ML-DFT-r2SCAN gives the (105) Ba2HfO2S2 surface (space group I4/mmm) (from the bulk band edges) a VBM depth below vacuum of 4.88 eV.
ML-DFT-r2SCAN predicts that B2C18O4F12 (space group P21/c) has an estimated band gap of 1.73 eV.
ML-r2SCAN+rVV10 predicts that KLa2C6O6N6Cl (space group P63/m) has a shear modulus of 30.0 GPa.
ML-DFT-r2SCAN predicts that LaY12Sc3Ge4As12 (space group C222) has a Drude plasma frequency of 2.10 eV.